# Output of a DFT surrogate for materials that may not exist (not simulated directly)

ML-r2SCAN meta-GGA predicts that AgAlSeS (I2₁2₁2₁) has a hole polaron binding of 42 meV.

ML-r2SCAN meta-GGA predicts that CuMg₂GaSe₄ (copper magnesium gallium selenide) (I4̄2m) has a hole polaron binding of 38 meV.

ML-r2SCAN meta-GGA gives MgSe (magnesium selenide) (Fm3̄m) a hole polaron binding of 85 meV.

ML-r2SCAN+rVV10 and r2SCAN gives BeIn₂SiAs₄ (I4̄2m) a hole polaron binding of 6.1 meV.

ML-r2SCAN meta-GGA gives Mg₃Zn₃Te₃SeS₂ (P6₃mc) a hole polaron binding of 42 meV.

ML-r2SCAN+rVV10 and r2SCAN predicts that KTbSe₂ (potassium terbium selenide) (R3̄m) has a hole polaron binding of 52 meV.

ML-r2SCAN meta-GGA gives CaHfN2 (P1) a hole polaron binding of 101 meV.

ML-r2SCAN meta-GGA predicts that NaScSi (P4/nmm) has a hole polaron binding of 31 meV.

ML-r2SCAN meta-GGA predicts that Sr4N2Se (C2/m) has a hole polaron binding of 113 meV.

ML-r2SCAN+rVV10 and r2SCAN predicts that Nd(OH)₂Cl (neodymium hydroxychloride) (P2₁/m) has a hole polaron binding of 215 meV.

ML-r2SCAN meta-GGA gives Rb₂Li₉Bi₉Te₂₃PtPb₃ (R3) a hole polaron binding of 22.2 meV.

ML-r2SCAN+rVV10 and r2SCAN predicts that LiC₃O₃N₃H₃Br (R3m) has a hole polaron binding of 289 meV.

ML-r2SCAN meta-GGA gives Ca₄Sb₂Se (Cmcm) a hole polaron binding of 29 meV.

ML-r2SCAN+rVV10 and r2SCAN gives LiC₃O₃N₃H₃Cl (R3m) a hole polaron binding of 330 meV.

ML-r2SCAN+rVV10 and r2SCAN gives Ba3Zr2S7 (Cmcm) a hole polaron binding of 89 meV.

ML-r2SCAN meta-GGA predicts that Ca₂C (calcium carbide) (Pnma) has a hole polaron binding of 73 meV.